1. monoclinic aluminum orthoniobate in Cm, monoclinic, Al-on-Nb antisite defect: ML-r2SCAN with HSE06 band edges (remark: further charges may be stable) (+1/0) defect level above the top of the valence band 1.31 eV
2. triclinic B14Na13Br5O5 in P-1, triclinic, F replacing O: ML-HSE06 (remark: further charges may be stable) (+1/0) defect level above the top of the valence band 1.88 eV
3. HfZr2O6 in I41/amd, interstitial Hf: ML-r2SCAN with HSE06 band edges (remark: further charges may be stable) (+1/0) defect level above the top of the valence band 4.70 eV
4. rhombohedral SrSnI6 in R-3, rhombohedral, I vacancy: ML-DD-RSH-CAM (remark: further charges may be stable) (+1/0) defect level above the top of the valence band 1.72 eV
5. V3Ga4PO16 in Pbam, O vacancy: ML-HSE06 (remark: further charges may be stable) (+1/0) defect level above the top of the valence band 3.51 eV
6. cubic Zn4P6ON12 in I-43m, cubic, Ba replacing N: ML-HSE06 (remark: further charges may be stable) (+1/0) defect level above the top of the valence band 3.08 eV
7. tetragonal TlAlS2 in I4/mcm, tetragonal, F replacing S: ML-HSE06 (remark: further charges may be stable) (+1/0) defect level above the top of the valence band 1.49 eV
8. monoclinic PtZrO4 in C2/m, monoclinic, O vacancy: ML-r2SCAN with HSE06 band edges (remark: further charges may be stable) (+1/0) defect level above the top of the valence band 1.18 eV
9. hexagonal Be3Al2C3 in P6_3/mmc, hexagonal, H interstitial: ML-HSE06 (remark: further charges may be stable) (+1/0) defect level above the top of the valence band 1.49 eV
10. rhombohedral tetraboron carbide in R-3m, rhombohedral, H interstitial: ML-r2SCAN with HSE06 band edges (remark: further charges may be stable) (+1/0) defect level above the top of the valence band 2.31 eV
11. tetragonal BaLa2PtO5 in P4/mbm, tetragonal, Cl replacing O: ML-HSE06 (remark: further charges may be stable) (+1/0) defect level above the top of the valence band 2.82 eV
12. rhombohedral molybdenum(IV) selenide in R3m, rhombohedral, Mn replacing Mo: ML-r2SCAN+rVV10 with HSE06 band edges (remark: further charges may be stable) (+1/0) defect level above the top of the valence band 0.23 eV
13. monoclinic Sr2Ti3O8 in C2/m, monoclinic, Zr replacing Ti: ML-HSE06 (remark: further charges may be stable) (+1/0) defect level above the top of the valence band 0.79 eV
14. cubic PtSn6Ge2O9 in Fm-3m, cubic, Sn-on-Pt antisite defect: ML-DD-RSH-CAM (remark: further charges may be stable) (+1/0) defect level above the top of the valence band 1.35 eV
15. monoclinic ScWN3 in P2_1/m, monoclinic, Mn replacing Sc: ML-HSE06 (remark: further charges may be stable) (+1/0) defect level above the top of the valence band 0.62 eV
16. tetragonal Sn2ZrTiO6 in P4mm, tetragonal, O vacancy: ML-r2SCAN with HSE06 band edges (remark: further charges may be stable) (+1/0) defect level above the top of the valence band 2.12 eV
17. orthorhombic NbRuO4 in Pna2_1, orthorhombic, Cu interstitial: ML-HSE06 (remark: further charges may be stable) (+1/0) defect level above the top of the valence band 1.43 eV
18. Sr2BeO3 in Imm2, Tb on Sr's site: ML-HSE06 (remark: further charges may be stable; 4f levels left out) (+1/0) defect level above the top of the valence band 4.40 eV
19. Ba3As14 in P21/c, Se on As's site: ML-HSE06 (remark: further charges may be stable) (+1/0) defect level above the top of the valence band 1.11 eV
20. InGaO3 in R-3, Si on Ga's site: ML-HSE06 (remark: further charges may be stable) (+1/0) defect level above the top of the valence band 3.42 eV
21. cubic disodium selenide in Fm-3m, cubic, Gd replacing Na: ML-DD-RSH-CAM (remark: further charges may be stable; 4f levels left out) (+1/0) defect level above the top of the valence band 4.13 eV
22. monoclinic K5Y2Si4O13F in P2_1/m, monoclinic, O vacancy: ML-r2SCAN with HSE06 band edges (remark: further charges may be stable) (+1/0) defect level above the top of the valence band 2.96 eV
23. triclinic Y4Sb2O11 in P-1, triclinic, Te replacing Sb: ML-HSE06 (remark: further charges may be stable) (+1/0) defect level above the top of the valence band 3.50 eV
24. triclinic Si12H12CdCl2N2O2 in P-1, triclinic, H vacancy: ML-HSE06 (remark: further charges may be stable) (+1/0) defect level above the top of the valence band 1.52 eV
25. orthorhombic NaLiSn2N2 in Pmn2_1, orthorhombic, Na vacancy: ML-HSE06 (remark: further charges may be stable) (+1/0) defect level above the top of the valence band 0.09 eV
26. monoclinic Ag4HgGe2S7 in Cc, monoclinic, Sb replacing Ge: ML-HSE06 (remark: further charges may be stable) (+1/0) defect level above the top of the valence band 1.09 eV
27. tetragonal Ba2ThO4 in I4/mmm, tetragonal, interstitial O: ML-HSE06 (remark: further charges may be stable) (+1/0) defect level above the top of the valence band 0.36 eV
28. Al2Ga2SiO8 in C2/c, Ga on Si's site: ML-DD-RSH-CAM (remark: further charges may be stable) (+1/0) defect level above the top of the valence band 1.24 eV
29. orthorhombic SrZnSnSe4 in I222, orthorhombic, Nd replacing Zn: ML-HSE06 (remark: further charges may be stable; 4f levels left out) (+1/0) defect level above the top of the valence band 2.04 eV
30. rhombohedral MgZnSiO4 in R3, rhombohedral, interstitial O: ML-HSE06 (remark: further charges may be stable) (+1/0) defect level above the top of the valence band 0.92 eV
31. tetragonal ZnBeGe2N4 in I-4, tetragonal, Mg replacing Zn: ML-r2SCAN with HSE06 band edges (remark: further charges may be stable) (+1/0) defect level above the top of the valence band 0.01 eV
32. rhombohedral RbTmO2 in R-3m, rhombohedral, interstitial O: ML-r2SCAN with HSE06 band edges (remark: further charges may be stable; 4f levels left out) (+1/0) defect level above the top of the valence band 0.88 eV